Surrogate-model predictions

With ML-r2SCAN+rVV10, we obtain for P63/mmc Ru(0001) on Pnma Co2Si(001) an ideal work of separation of 4.8 J/m2. With ML-r2SCAN+rVV10, we obtain for rock-salt InTe(111) on hexagonal TaB2(10-11) an ideal work of separation of 1.24 J/m2. Calculations on Fd-3m Bi2Ir2O7(111) on P6/mmm NdGa2(0001) with ML-r2SCAN+rVV10 yield an ideal work of separation of 4.41 J/m2. With ML-r2SCAN+rVV10, we obtain for orthorhombic Pd7Se4(010) on ferroelectric orthorhombic HfO2(100) (remark: this method failed a lab check: work of separation) an ideal work of separation of 0.97 J/m2. Calculations on P63/mmc BaAgSb(0001) on Cmce LaOS(111) with ML-r2SCAN+rVV10 yield an ideal work of separation of 0.93 J/m2. Calculations on TiSi2-type RuAl2(001) on hexagonal Sc2O2S(0001) with ML-r2SCAN+rVV10 yield an ideal work of separation of 0.92 J/m2. With ML-r2SCAN+rVV10, we obtain for fcc Rh(100) on orthorhombic Sb2S3(101) (remark: this method failed a lab check: work of separation) an ideal work of separation of 2.85 J/m2. With ML-r2SCAN+rVV10, we obtain for hexagonal NiSb(0001) on cubic YPt3(111) an ideal work of separation of 3.29 J/m2. Calculations on the interface between Ni(111) and aluminium diboride-structured MgB2(10−11) with ML-r2SCAN+rVV10 (remark: this method has passed no lab check, and failed one on pairs that react) yield an ideal work of separation of 4.08 J/m2. With ML-r2SCAN+rVV10, we obtain for orthorhombic PtGe2(110) on orthorhombic KO(010) (remark: this method failed a lab check: work of separation) an ideal work of separation of 0.46 J/m2. With ML-r2SCAN+rVV10, we obtain for cubic NaBr(110) on cubic ZnAl2O4(110) an ideal work of separation of 0.7 J/m2. Calculations on trigonal IrGe4(10-10) on orthorhombic AlGaN2(010) [wurtzite (10-10)] with ML-r2SCAN+rVV10 (remark: this method failed a lab check: work of separation) yield an ideal work of separation of 1.81 J/m2. Calculations on rhombohedral Ti5Al2C3(0001) on trigonal Ni2In3(0001) with ML-r2SCAN+rVV10 yield an ideal work of separation of 3.17 J/m2. Calculations on tetragonal AgLaOS(102) on cubic GaAs(100) with ML-r2SCAN+rVV10 yield an ideal work of separation of 1.14 J/m2. With ML-r2SCAN+rVV10, we obtain for tetragonal VNi3(001) on trigonal Rb2PtC2(10-10) (remark: this method failed a lab check: work of separation) an ideal work of separation of 0.58 J/m2. Calculations on orthorhombic BaZnF4(010) on tetragonal PbTiO3(210) with ML-r2SCAN+rVV10 yield an ideal work of separation of 0.88 J/m2.